Machine-learning estimates, not calculations

cubic La(111) grown on monoclinic HfO2(11-1); ML-r2SCAN+rVV10 (remark: this method failed a lab check: work of separation); work of separation per unit area: 1.66 J m-2
Im-3m Mo(110) on Cmcm ZrSi2(001); ML-r2SCAN+rVV10; work of separation per unit area: 4.12 J m-2
Cmc21 Ge2ON2(110) on R3m MoS2(0001); ML-r2SCAN+rVV10; work of separation per unit area: 0.35 J m-2
Nb(110) grown on Zn2V2O7(110); ML-r2SCAN+rVV10 (remark: this method failed a lab check: work of separation); work of separation per unit area: 2.86 J m-2